Surrogate-model predictions

crystal	symmetry	system	method	remark	result
2H-MoS₂	-	Zn(Mo)-P(Mo) associate	ML-HSE06	shallow levels aren't counted	transition level ε(−1/−2) measured from the VBM 0.73 eV
Hf1 O4 Zr1	No. 7	Ti(Zr)-Ta(Hf) associate, alloy in an ordered configuration	estimated HSE06	-	binding energy of the complex (Ta(Hf)⁺¹ + Ti(Zr)⁺¹ -> (Ta(Hf)-Ti(Zr))⁺², > 0 is attractive) 0.03 eV